Learned estimates of DFT results for possibly hypothetical materials:

We ran ML-HSE06+SOC on the In0.25Al0.125Ga0.625As/GaAs1−xPx (x = 0.375) interface, coherently strained to (001)-oriented GaAs (remark: this method failed a lab check) and found that its valence band offset ΔEv (positive if lower in GaAs0.625P0.375) is 0.14 eV. We ran ML-HSE06+SOC on Si0.125Ge0.875/AlP0.875Sb0.125 on In0.75Al0.25As(001) (remark: this method failed a lab check) and found that its valence band offset ΔEv (positive if lower in AlP0.875Sb0.125) is 0.93 eV. We ran ML-HSE06+SOC on the ZnxMg1−xS (x = 0.875)/GaAs1−xPx (x = 0.8125) interface, coherently strained to (110)-oriented AlP0.875Sb0.125 (remark: this method failed a lab check) and found that its valence band offset ΔEv (positive if lower in GaAs0.1875P0.8125) is -1.33 eV. When the Al0.5Ga0.5As0.25P0.75/AlxGa1−xSb (x = 0.75) interface, coherently strained to (001)-oriented ZnTe is calculated with ML-HSE06+SOC (remark: this method failed a lab check), the valence band offset ΔEv (positive if lower in Al0.75Ga0.25Sb) is -0.50 eV. When the InxGa1−xN (x = 0.3125)/MgxZn1−xO (x = 0.1875) interface, coherently strained to (0001)-oriented AlN is calculated with ML-HSE06+SOC (remark: this method failed a lab check), the valence band offset ΔEv (positive if lower in Mg0.1875Zn0.8125O) is 0.46 eV. We ran ML-HSE06+SOC on the Si1−xGex (x = 0.4375)/Si0.5625Ge0.3125Sn0.125 interface, coherently strained to (001)-oriented Si0.75Ge0.25 (remark: this method failed a lab check) and found that its valence band offset ΔEv (positive if lower in Si0.5625Ge0.3125Sn0.125) is -0.30 eV. When the indium arsenide/Al0.375Ga0.625As0.5625Sb0.4375 interface, coherently strained to (001)-oriented InAs is calculated with ML-HSE06+SOC (remark: this method failed a lab check), the valence band offset ΔEv (positive if lower in Al0.375Ga0.625As0.5625Sb0.4375) is -0.29 eV. We ran ML-HSE06+SOC on InAs0.875Sb0.125/Al0.3125Ga0.6875Sb on InP(001) (remark: this method failed a lab check) and found that its valence band offset ΔEv (positive if lower in Al0.3125Ga0.6875Sb) is -0.39 eV.